Please note that all values here are machine-learned estimates of the indicated method's results, not actual calculations or measurements. Some random noise has been added.

In the case of a complex of platinum in an interstitial position and platinum incorporated on the silicon sublattice (Ptᵢ–Pt_Si) in zinc-blende Si₀.₅Ge₀.₅ (ordered arrangement of the alloy atoms), the complex binding energy (neutral pair from neutral constituents, energy cost of separating the pair) from ML-predicted DFT-HSE06 is 1.5 eV.
For Te on O's site next to interstitial S in hexagonal La2O3 (P-3m1), the pairing energy for neutral pair from neutral constituents (positive = bound) expected from ML-predicted DFT-HSE06 is about 0.2 eV.
Question: For B on Sr's site next to Mo on Sr's site in tetragonal SrTiO3 (I4/mcm), what is the association energy (> 0 is attractive) for neutral defects in ML-predicted DFT-HSE06? Answer: about 0.58 eV.
Entry for Cl_{Ge}–Ta_{Ge} in diamond-cubic Ge (Fd-3m): ML-predicted DFT-HSE06 binding energy (positive if they attract) (between neutral defects) = 1.60 eV.
For Na on the Sn site next to the Na interstitial (Na$_{\mathrm{Sn}}$–Na$_{\mathrm{i}}$) in rutile SnO$_2$ (P4$_2$/mnm, no. 136), the pairing energy (> 0 is attractive) for neutral pair from neutral constituents at the ML-predicted DFT-HSE06 level of theory is 3.77 eV.
Density functional theory with ML-predicted r2SCAN+rVV10 puts the film-substrate work of separation (including relaxation, with the impurity remaining on the surface where it is more stable) for Ir (111)/V-terminated aluminium diboride-structured VB2 (0001) with 5.6 atoms of H per square nanometre between film and substrate (remark: this method has passed no lab check, and failed one on pairs that react) at 4.8 J/m^2.
For reference, the ML-predicted DFT-r2SCAN interface segregation energy (lowest-energy interface site minus semiconductor bulk site) for the Nb_i defect sitting between the Pd2Ga (relaxed from COD 8102983) film and the Si (110) surface (remark: an idealized interface) is about -2.39 eV.
For reference, the ML-predicted DFT-HSE06 E$_{bind}$ for neutral pair from neutral constituents (positive = bound) for the $\mathrm{Mn_{Si}}$-$\mathrm{P_{O}}$ associate in zircon-type HfSiO$_{4}$ is 2.9 eV.
For a lanthanum–nickel defect pair (La_Si–Ni_Si) in diamond cubic Si (Fd-3m, no. 227), the ML-predicted DFT-HSE06 binding energy of the complex (neutral defects, positive = bound) is about 2.1 eV.
The predicted relaxed work of separation (cost per unit area of detaching the film, with the impurity on the more favourable face) for Cd (0001) on β-YF3-structured YF3 (010) with 6.0 atoms of Zr per square nanometre trapped beneath the film (remark: this method failed a lab check: a work of adhesion's change between two substrates), using ML-predicted r2SCAN+rVV10, is about 0.9 J/m^2.
Using ML-predicted DFT-HSE06, we find that the pair binding energy (neutral defects, positive means attraction) for the As–As complex (As(Ge)–As(Ge)) in diamond-cubic Ge is about 0.1 eV.
For the defect in Ge made by adding the S_i defect to the vacancy-centred SiV cluster, ML-predicted DFT-HSE06 gives the trap binding energy (last interstitial only, all species neutral, positive if trapped) as about 4.0 eV.
The ML-predicted DFT-HSE06 value of the defect-pair binding energy (all species neutral, positive for attraction) for an extra Ag atom on the monolayer next to one S atom in place of a host Se atom in MoSe2 monolayer is 0.66 eV.
The ML-predicted DFT-r2SCAN number for the relaxed interfacial work of separation of the interface between Nb (110) and HfO2 (-111) (baddeleyite type) containing N at 3.4 atoms per nm² (remark: not checked against measurements) is 1.6 J/m^2.
